At the ML-r2SCAN level, tellurium dissolved at low concentration in cubic Cr (Im3̄m) shows a heat of solution from its element of 2.24 eV.
According to ML-r2SCAN, a dilute Si solute in Al (Fm-3m) has a heat of solution from its element of 0.66 eV.
At the ML-r2SCAN+rVV10 with HSE06 band edges level, a film of orthorhombic CaTiO₃(100) on antiperovskite K₃AuO(110) shows a valence offset (film less substrate) of -3.02 eV.
According to ML-r2SCAN, Ti2Pt3 (C2/m) has a plasma frequency of 2.99 eV.